Properties predicted by machine learning for possibly hypothetical materials (not first-principles results):

Calculations on glassy Co₆₃B₁₉Fe₁₈ with ML-r2SCAN meta-GGA (remark: a learned potential made the glass) yield an energy of formation of 0.0 eV/atom.
With ML-r2SCAN+rVV10, we obtain for Sb₂₆Ge₁₈S₃₉Se₁₇ glass (remark: a learned potential made the glass) an energy of formation of -0.2 eV/atom.
With ML-r2SCAN+rVV10, we obtain for 78TiO₂–18HfO₂–4PbO glass (mol%) (remark: a learned potential made the glass) an energy of formation of -3.3 eV/atom.
Calculations on As₂₈S₂₄Se₄₈ glass with ML-r2SCAN+rVV10 (remark: a learned potential made the glass) yield an energy of formation of 0.0 eV/atom.
With ML-r2SCAN+rVV10, we obtain for 61.3B₂O₃–38.7SiO₂ glass (mol%) (remark: a learned potential made the glass) an energy of formation of -2.6 eV/atom.
Calculations on 56.8ZrO₂–33.9TiO₂–9.3Al₂O₃ glass (mol%) with ML-r2SCAN+rVV10 (remark: a learned potential made the glass) yield an energy of formation of -3.5 eV/atom.
Calculations on amorphous Co63Fe11Hf10Nb16 with ML-r2SCAN meta-GGA (remark: a learned potential made the glass) yield an energy of formation of 0.0 eV/atom.
With ML-r2SCAN+rVV10, we obtain for amorphous C70Nb30 oxide (remark: a learned potential made the glass) an energy of formation of -2.3 eV/atom.